Machine-learned estimates follow: all values approximate what the named method would give, and none is a calculation or measurement. Some random noise has been added.

Method: ML-estimated hybrid DFT (HSE06); property: binding energy (positive if they attract) (between neutral defects); structure: a complex of a tungsten-on-germanium substitution and a gold interstitial defect in zincblende SiGe (F-43m, modeled as an ordered alloy); value: 1.12 eV.
Checked the ML-estimated hybrid DFT (HSE06) total binding energy (neutral cluster relative to all its separate neutral parts, positive if bound) for a monovacancy with one Ge and one Te substituted in its first shell in silicon and got 3.3 eV.
Modelling the NAs3V cluster in α-germanium (remark: all defects neutral) with ML-estimated hybrid DFT (HSE06), one finds that the total binding energy is 6.25 eV.
Evaluating the binding energy (positive if they attract) (between neutral defects) for Li on Ge's site next to interstitial Cr in zinc-blende SiGe (F-43m, an ordered alloy) with ML-estimated hybrid DFT (HSE06) gives 2.1 eV.
Q: What is the ML-estimated hybrid DFT (HSE06) binding energy Eb for neutral pair from neutral constituents (positive means attraction) for a Sb-for-Ge substitution complexed with an As-for-Si substitution (Sb_{Ge}–As_{Si}) in zinc-blende Si0.5Ge0.5 (F-43m, long-range-ordered alloy)? A: 0.4 eV.
ML-estimated hybrid DFT (HSE06) puts the binding energy E_b (neutral pair from neutral constituents, > 0 is attractive) for Ca on Ge's site next to interstitial Pt in zinc-blende SiGe (F-43m, an ordered alloy) at 2.7 eV.
Using ML-estimated hybrid DFT (HSE06), we find that the E_bind (energy released on pairing) for neutral pair from neutral constituents for interstitial Hf next to interstitial Ni in diamond cubic Si (Fd-3m) is about 1.3 eV.
The table lists the ML-estimated hybrid DFT (HSE06) E_bind (energy cost of separating the pair) for neutral defects for the (Ni(Si)–B(Ge)) defect complex in zinc blende Si₀.₅Ge₀.₅ (an ordered alloy) as -0.4 eV.
If you need the Eb (neutral defects, energy cost of separating the pair) for an interstitial Li atom neighboring an interstitial O atom in zinc blende SiGe (atomically ordered alloy), ML-estimated hybrid DFT (HSE06) gives 0.7 eV.
Within ML-estimated hybrid DFT (HSE06), the E_bind for neutral pair from neutral constituents (> 0 is attractive) for Pt_{Ge}–Fe_{Ge} in diamond-cubic Ge (Fd-3m, #227) comes to 0.14 eV.
ML-estimated hybrid DFT (HSE06) puts the interstitial detachment energy (cost of moving the added interstitial far from the cluster, all species neutral) for diamond cubic Si (Fd-3m) containing an extra scandium atom between lattice sites attached to a vacancy whose nearest neighbours include three As at 3.0 eV.
Based on ML-estimated hybrid DFT (HSE06), the incremental interstitial binding energy for an interstitial scandium atom added to the CV complex in Si-I (remark: all defects neutral) is estimated at about 4.99 eV.
Question: For Ga on Ge's site next to interstitial Nb in zinc-blende SiGe (F-43m, an ordered alloy), what is the complex binding energy (neutral pair from neutral constituents, positive = bound) in ML-estimated hybrid DFT (HSE06)? Answer: 1.70 eV.
